Estimated by a model fitted to DFT

With ML-r2SCAN+rVV10, we obtain for a film of In(001) on RuSb₂(110) (remark: this method failed a lab check: work of separation) a work of separation of 1.26 J/m².
With ML-r2SCAN+rVV10, we obtain for a film of Si₂N₂O(110) on Sr₂Si(100) a work of separation of 2.63 J/m².
With ML-r2SCAN+rVV10, we obtain for I4/m Ba2CaWO6(112) on P4/nmm SrHCl(001) a work of separation of 0.7 J/m².
With ML-r2SCAN+rVV10, we obtain for Cmcm ZrSi2(010) on Pnma LaAsTe(001) (remark: this method failed a lab check: work of separation) a work of separation of 1.7 J/m².
With ML-r2SCAN+rVV10, we obtain for P4132 Ta3Al2C(110) on R-3 CaSnO3(10-14) (remark: this method failed a lab check: work of separation) a work of separation of 2.21 J/m².
Calculations on a film of Mg₃Sb₂(10-11) on CaMg₂Sb₂(10-11) with ML-r2SCAN+rVV10 yield a work of separation of 1.1 J/m².
With ML-r2SCAN+rVV10, we obtain for a film of Ni₃S₂(10-11) on Cu₃TaS₄(100) (remark: this method failed a lab check: work of separation) a work of separation of 1.15 J/m².
Calculations on a Mg(0001) coating on NiSi₂(111) (fluorite type) with ML-r2SCAN+rVV10 (remark: this method has passed no lab check, and failed one on pairs that react) yield a work of separation of 1.72 J/m².
Calculations on a film of CoO(100) on MgGeP₂(001) with ML-r2SCAN+rVV10 yield a work of separation of 0.72 J/m².
Calculations on a film of InBi(001) on Ca₂Sn(100) with ML-r2SCAN+rVV10 (remark: this method failed a lab check: work of separation) yield a work of separation of 1.07 J/m².
Calculations on P63/mmc Zr(10-10) on I4/mmm TiAl3(112) with ML-r2SCAN+rVV10 yield a work of separation of 3.32 J/m².
With ML-r2SCAN+rVV10, we obtain for Ag(001) on Y-ended YB2(11−21) (aluminium diboride structure) (remark: this method has passed no lab check, and failed one on pairs that react) a work of separation of 1.93 J/m².
With ML-r2SCAN+rVV10, we obtain for a film of LaMg₃(110) on Ti₂GaC(0001) a work of separation of 2.73 J/m².
With ML-r2SCAN+rVV10, we obtain for a CuPd(110) coating on Ta₃N₅(110) (pseudobrookite type) (remark: this method failed its lab check) a work of separation of 1.82 J/m².
Calculations on a film of ZrTe₂(0001) on PdGa(100) with ML-r2SCAN+rVV10 yield a work of separation of 0.81 J/m².
With ML-r2SCAN+rVV10, we obtain for Pnnm Pd2B(110) on Pmn21 Cu2ZnSiS4(010) (remark: this method failed a lab check: work of separation) a work of separation of 0.99 J/m².
With ML-r2SCAN+rVV10, we obtain for Cmcm Fe3Al2Si4(010) on R3m BaTiO3(11-20) (remark: this method failed a lab check: work of separation) a work of separation of 1.92 J/m².
With ML-r2SCAN+rVV10, we obtain for P63/mcm Zr5Si3(10-10) on P4/mmm MnPd(101) a work of separation of 3.48 J/m².
Calculations on Pm-3m LaAlO3(100) on Fm-3m LiCl(100) with ML-r2SCAN+rVV10 yield a work of separation of 0.88 J/m².
With ML-r2SCAN+rVV10, we obtain for a film of Co₂FeAl(110) on CaCd₂Sb₂(0001) (remark: this method failed a lab check: work of separation) a work of separation of 1.73 J/m².
Calculations on a Ce(001) coating on N-terminated TaN(10−12) (tungsten carbide structure) with ML-r2SCAN+rVV10 (remark: this method has passed no lab check, and failed one on pairs that react) yield a work of separation of 3.89 J/m².
With ML-r2SCAN+rVV10, we obtain for a film of Ni₃C(11-23) on CdCl₂(0001) (remark: this method failed a lab check: work of separation) a work of separation of 0.42 J/m².
Calculations on a film of Ta₂N(10-10) on Hf₃Si₂(110) with ML-r2SCAN+rVV10 yield a work of separation of 4.2 J/m².
Calculations on a film of Hf(0001) on MgTiO₃(0001) with ML-r2SCAN+rVV10 (remark: this method failed a lab check: work of separation) yield a work of separation of 2.27 J/m².